Properties predicted by machine learning for possibly hypothetical materials (not simulated directly):

- monoclinic C17H13NO4Si in P2_1, No. 4: ML-r²SCAN+rVV10 shifted to the HSE06 gap ideal solar cell efficiency for a 0.5 μm thick absorber with direct absorption only 0.8 %
- monoclinic Sc4B6O15 in C2/c, No. 15: ML-r²SCAN shifted to the HSE06 gap + spin-orbit coupling ideal solar cell efficiency for a 0.5 μm thick absorber with direct absorption only 0.0 %
- Ba2OSe in R-3m: ML-r²SCAN+rVV10 shifted to the HSE06 gap ideal solar cell efficiency for a 0.5 μm thick absorber with direct absorption only 3.9 %
- triclinic C6H20CuNiO16 in P-1, No. 2: ML-r²SCAN+U+rVV10 shifted to the HSE06 gap ideal solar cell efficiency for a 0.5 μm thick absorber with direct absorption only 0.0 %
- triclinic CsCuCl6 in P-1, No. 2: ML-r²SCAN+rVV10 shifted to the HSE06 gap ideal solar cell efficiency for a 0.5 μm thick absorber with direct absorption only 21.6 %
- rhombohedral LiScS2 in R-3m, No. 166: ML-r²SCAN+rVV10 shifted to the HSE06 gap ideal solar cell efficiency for a 0.5 μm thick absorber with direct absorption only 0.3 %
- LiMnP3O9 in P-6c2: ML-r²SCAN+U shifted to the HSE06 gap ideal solar cell efficiency for a 0.5 μm thick absorber with direct absorption only 0.0 %
- tetragonal Cs3Ge3SbTe3S5 in P-4n2, No. 118: ML-r²SCAN+rVV10 shifted to the HSE06 gap ideal solar cell efficiency for a 0.5 μm thick absorber with direct absorption only 18.4 %